Estimated by a model fitted to DFT

At the surrogate r2SCAN+rVV10 level, cubic RhSi(100) covered by cubic Pd<sub>3</sub>Sn(111) shows an interfacial work of separation of 2.8 J m⁻².
According to surrogate r2SCAN+rVV10, Na(110) on SrO(110) (remark: this method failed a lab check: a work of adhesion's change between two substrates) has an interfacial work of separation of 0.8 J m⁻².